Surrogate-model predictions

Within ML-predicted HSE06, a vanadium dopant on a silicon site adjacent to a sodium dopant on a carbon site in 4H-SiC is found to have a pair binding energy (EF at the VBM, positive means attraction) of 0.41 eV.

In on Hf's site next to interstitial O in HfO2 (Pca21) was studied in surrogate HSE06, where its pair binding energy ((In_{Hf}–O_{i})′′′ formed from In_{Hf}′ + O_{i}′′, positive means attraction) equals -0.04 eV.

The C_{i}–V_{O} pair in alpha-Al2O3 was studied in estimated HSE06, where its pair binding energy ((V_{O}–C_{i})′ formed from V_{O}× + C_{i}′, positive means attraction) equals 2.43 eV.

Within ML-HSE06, the Cu_{i}–Si_{Zr} pair in monoclinic ZrO2 is found to have a pair binding energy (neutral pair from neutral constituents, positive means attraction) of 1.36 eV.